Estimated by a model fitted to DFT

ordered Hf0.5Zr0.5O2 in #7, complex formed by a Cd dopant on a Hf site and a Be dopant on a Zr site, an ordered alloy by ML-HSE06 (remark: shallow levels aren't counted) -> ε(2−/4−) − Ev 1.88 eV
rutile SnO2, complex formed by a S dopant on an O site and a Ga dopant on a Sn site by ML-estimated HSE06 (remark: shallow levels aren't counted) -> ε(+/−) − Ev 1.85 eV
monoclinic HfO2, complex formed by an O self-interstitial and Ni at an interstitial site by estimated HSE06 (remark: shallow levels aren't counted) -> ε(−/2−) − Ev 3.76 eV
4H-SiC in P63mc, Na on Si's site next to Sc on Si's site by ML-predicted HSE06 (remark: shallow levels aren't counted) -> ε(3−/4−) − Ev 2.57 eV
monoclinic ZrO2 in #14, complex formed by a Ti dopant on a Zr site and a Na dopant on a Zr site by ML-predicted HSE06 (remark: shallow levels aren't counted) -> ε(−/3−) − Ev 1.7 eV
wurtzite GaN, complex formed by an Y dopant on a Ga site and a Cl dopant on a N site by ML-HSE06 (remark: shallow levels aren't counted) -> ε(2+/0) − Ev 3.04 eV
C in Fd-3m, P on C's site next to interstitial N by ML-predicted HSE06 (remark: shallow levels aren't counted) -> ε(+/0) − Ev 1.53 eV
wurtzite ZnO in #186, complex formed by a S dopant on an O site and a N dopant on an O site by estimated HSE06 (remark: shallow levels aren't counted) -> ε(+/0) − Ev 0.9 eV
α-Al2O3 in R-3c, Si on Al's site next to interstitial Fe by ML-estimated HSE06 (remark: shallow levels aren't counted) -> ε(3+/2+) − Ev 2.71 eV
bixbyite Y2O3, complex formed by Na at an interstitial site and an As dopant on an Y site by surrogate HSE06 (remark: shallow levels aren't counted) -> ε(3+/+) − Ev 2.48 eV
2H-AlN, complex formed by a vacancy on the Al sublattice and a Sn dopant on an Al site by ML-predicted HSE06 (remark: shallow levels aren't counted) -> ε(2+/+) − Ev 0.22 eV
beta-Ga2O3, complex formed by a Si dopant on a Ga site and a Re dopant on a Ga site by surrogate HSE06 (remark: shallow levels aren't counted) -> ε(2+/+) − Ev 3.27 eV
cubic In2O3, complex formed by a N dopant on an O site and a Be dopant on an In site by ML-predicted HSE06 (remark: shallow levels aren't counted) -> ε(+/−) − Ev 2.4 eV
BN in F-43m, Cd on B's site next to a vacancy of B by estimated HSE06 (remark: shallow levels aren't counted) -> acceptor ionization energy (0/−) 1.85 eV
bromellite (BeO), complex formed by a Si dopant on a Be site and a Ga dopant on a Be site by estimated HSE06 (remark: shallow levels aren't counted) -> ε(3−/5−) − Ev 9.5 eV
ZB GaAs, complex formed by a Si dopant on a Ga site and a F dopant on an As site by surrogate HSE06 (remark: shallow levels aren't counted) -> ε(−/3−) − Ev 1.34 eV